Estimated by a model fitted to DFT

crystal & theory & work of separation [J/m²] \\
\hline
NdPt$_2$(100)/ZrGe$_2$(001) junction & surrogate r2SCAN+rVV10 & 2.7 \\